Rough figures, taken from calculations and perturbed at random

{"formula": "alpha-quartz SiO2", "sg": "P3221", "case": "C on O's site next to Ge on Si's site", "xc": "approximate HSE06 hybrid DFT", "remark": "C_O–Ge_Si(+3) can rearrange into a lower defect; C_O–Ge_Si(+3) has rearranged away from the named sites; C_O–Ge_Si(+3) may not be converged; C_O–Ge_Si can rearrange into a lower defect; the host may rearrange around C_O–Ge_Si(+3)", "binding energy (positive if they attract) (C_O(+2) + Ge_Si(0) + h⁺ → C_O–Ge_Si(+3)) [eV]": 1.81}
{"formula": "bixbyite In2O3", "sg": "Ia-3", "case": "C on O's site next to interstitial F", "xc": "approximate HSE06 hybrid DFT", "remark": "C_O–F_i(+3) can rearrange into a lower defect; C_O–F_i(+3) may not be converged; C_O–F_i(+2) can rearrange into a lower defect", "transition level above valence band (+3/+2) [eV]": 2.68}
{"formula": "monoclinic HfO2", "sg": "P21/c", "case": "Sn on Hf's site next to interstitial Cu", "xc": "approximate HSE06 hybrid DFT", "binding energy (positive if they attract) (Sn_Hf(-2) + Cu_i(+1) → Sn_Hf–Cu_i(-1)) [eV]": 1.06}
{"formula": "B1 MgO", "case": "N_O-V_Mg pair", "xc": "approximate HSE06 hybrid DFT", "remark": "N_O–v_Mg(+3) can rearrange into a lower defect; N_O–v_Mg can rearrange into a lower defect", "transition level above valence band (+3/+1) [eV]": 0.99}
{"formula": "wurtzite GaN", "case": "Cd_Ga-P_N pair", "xc": "approximate HSE06 hybrid DFT", "remark": "Cd_Ga–P_N(+4) can rearrange into a lower defect; Cd_Ga–P_N(+4) may not be converged; Cd_Ga–P_N can rearrange into a lower defect", "transition level above valence band (+4/0) [eV]": 0.66}
{"formula": "ZnO", "sg": "P63mc", "case": "C migration by the interstitial mechanism, wurtzite, charge +2", "xc": "approximate r2SCAN meta-GGA", "migration barrier (within the (0 0 1) plane) [eV]": 1.12}
{"formula": "ordered Si0.5Ge0.5", "sg": "F-43m, No. 216", "case": "interstitial antimony diffusion, ordered zinc-blende, charge state -1", "xc": "approximate HSE06 hybrid DFT", "migration barrier (within the (1 -1 -1) plane) [eV]": 1.12}
{"formula": "wurtzite AlN", "sg": "P63mc", "case": "C on N's site next to a vacancy of N", "xc": "approximate HSE06 hybrid DFT", "binding energy (positive if they attract) (C_N(-1) + v_N(-1) → C_N–v_N(-2)) [eV]": -0.15}